P-3m1 CaZn2P2(0001) on P-3m1 BaMg2P2(0001) by ML-r2SCAN+rVV10 with HSE06 band edges -> valence offset (film less substrate) 0.7 eV
I-42d ZnGeAs2(110) on Fm-3m HfO2(110) by ML-r2SCAN+rVV10 with HSE06 band edges -> valence offset (film less substrate) 3.4 eV
rhombohedral Ca2PI (10-11) grown on monoclinic bismuth disulfide (10-1) by ML-r2SCAN+rVV10 with HSE06 band edges -> valence offset (film less substrate) 0.5 eV
tetragonal Ga2AsP (100) [zincblende (110)] grown on cubic gallium antimonide (110), coincidence cell 2 by ML-r2SCAN+rVV10 with HSE06 band edges -> valence offset (film less substrate) -0.5 eV
chalcopyrite-type CuPN2 (110) grown on rhombohedral SrZrN2 (10-14) by ML-r2SCAN+rVV10 with HSE06 band edges -> valence offset (film less substrate) -0.3 eV
rock-salt lithium iodide (100) grown on cubic zinc sulfide (110) by ML-r2SCAN+rVV10 with HSE06 band edges -> valence offset (film less substrate) 0.1 eV
monoclinic bismuth oxide (010) grown on tetragonal copper indium diselenide (101) by ML-r2SCAN+rVV10 with HSE06 band edges -> valence offset (film less substrate) -1.3 eV
tetragonal CuBSe2 (103) grown on cubic strontium fluoride (110) by ML-r2SCAN+rVV10 with HSE06 band edges -> valence offset (film less substrate) 3.6 eV